To the reader: each result here is what a machine-learned model estimates the named functional would give, not a calculation or measurement. Some random noise has been added.

The estimated r2SCAN functional places the relaxed work of adhesion for Bi(0001) deposited over an amount of O equivalent to 1.57 ML on W-ended W2B(001) (CuAl2 structure) (remark: not checked against measurements) at 0.44 J/m2.
Density functional theory with estimated r2SCAN puts the segregation energy (negative when the best interface site is more stable than a site inside the semiconductor) for the Ru_i defect sitting between the Sb (arsenic type) film and the SiGe(001) surface (remark: an idealized interface) at -1.7 eV.
The estimated r2SCAN interfacial segregation energy for H at an interstitial site placed at the Cr (bcc)-on-Si(001) interface (remark: an idealized interface) is -1.17 eV.
If estimated r2SCAN is used for a substitutional C atom at the interface of amorphous Mg0.8Al0.2O1.1 on Si(001) (remark: an idealized interface; a learned potential made the glass), the resulting interface segregation energy (lowest-energy interface site minus semiconductor bulk site) is -1.1 eV.
System: Se substituting for Si at the junction of Sr and Si(110) (remark: an idealized interface); functional: estimated r2SCAN; solute segregation energy (energy with the dopant at its preferred interface site less that with it in the semiconductor): about -4.7 eV.
For Ge (Fd-3m) containing a substitutional As atom and a single Zr interstitial as nearest neighbours (remark: all defects neutral), the estimated HSE06 pairwise binding energy is 0.5 eV.
At the estimated r2SCAN level, the dopant segregation energy (best interface site relative to the semiconductor interior, negative if the interface is preferred) for the Fe_i defect at the Si3Ge(001) face beneath a layer of amorphous Ta0.8B0.2O2.3 (remark: an idealized interface; a learned potential made the glass) is about -0.18 eV.
We consider the Zr interstitial in the interfacial region of ScSi/SiGe(001) (remark: an idealized interface), for which the estimated r2SCAN solute segregation energy (energy with the dopant at its preferred interface site less that with it in the semiconductor) is -2.59 eV.
Applied to the nearest-neighbour pair of a single Pd atom replacing Ge and the Ta interstitial in SiGe, ordered as zinc blende (the real alloy is random) (remark: all defects neutral), estimated HSE06 gives the binding energy as 2.09 eV.
As for one Zn atom in an interstitial position and Se at a site normally held by O on neighbouring sites in La2O3, the neutral-pair binding energy with estimated HSE06 comes out at 0.1 eV.
For the Ru/Ge(001) heterointerface hosting In on a host lattice site (remark: an idealized interface), the interface segregation energy (lowest-energy interface site minus semiconductor bulk site) at the estimated r2SCAN level of theory is -1.3 eV.
In the estimated r2SCAN description of an extra Sc atom between lattice sites at the interface that Si(111) forms with Ta2B (remark: an idealized interface), the bulk-to-interface transfer energy (dopant energy at the best interface site minus that in the semiconductor) is -2.88 eV.
The predicted pair dissociation energy (energy needed to split the neutral pair into isolated neutral defects) for substitutional N immediately neighbouring substitutional Y in silicon, using estimated HSE06, is 3.33 eV.
The estimated r2SCAN number for the best-site segregation energy (interface minus semiconductor interior) of one Se atom in place of a host Si atom placed at the Er2Pt-on-Si(001) interface (remark: an idealized interface) is -3.34 eV.
Estimated r2SCAN+rVV10 relaxed separation work for Pt(001)/KCl(110) (rock salt structure) with 11.6 Cr atoms per square nanometre between film and substrate (remark: this method failed a lab check: a work of adhesion's change between two substrates): 1.2 J/m².
With estimated HSE06, the overall binding energy for the vacancy-centred GaZn3V cluster in Si (Fd-3m) (remark: all defects neutral) is 6.8 eV.
